{"compound": "YRh5/GaAs(110) Schottky junction", "method": "ML-r2SCAN with HSE06 band edges", "remark": "this method failed a lab check", "electron barrier [eV]": 0.62}
{"compound": "Yb/ZnO(10-10) Schottky junction", "method": "ML-r2SCAN with HSE06 band edges", "remark": "this method failed a lab check", "electron barrier [eV]": -0.19}
{"compound": "NbNi3/ZnSe(001) Schottky junction", "method": "ML-r2SCAN with HSE06 band edges", "remark": "this method failed a lab check", "electron barrier [eV]": 1.30}
{"compound": "Ni4B3/Si(111) Schottky junction, with segregated Hf", "method": "ML-r2SCAN with HSE06 band edges", "remark": "this method failed a lab check", "electron barrier [eV]": 0.40}
{"compound": "VPd2/3C-SiC(110) Schottky junction", "method": "ML-r2SCAN with HSE06 band edges", "remark": "this method failed a lab check", "electron barrier [eV]": 0.59}
{"compound": "PtTe/AlN(0001) Schottky junction", "method": "ML-r2SCAN with HSE06 band edges", "remark": "this method failed a lab check", "electron barrier [eV]": 2.22}
{"compound": "Nb3Au2 on β-Ga2O3(100)", "method": "ML-r2SCAN with HSE06 band edges", "remark": "this method failed a lab check", "electron barrier [eV]": 0.35}
{"compound": "PdSn4/InP(100) Schottky junction", "method": "ML-r2SCAN with HSE06 band edges", "remark": "this method failed a lab check", "electron barrier [eV]": 0.38}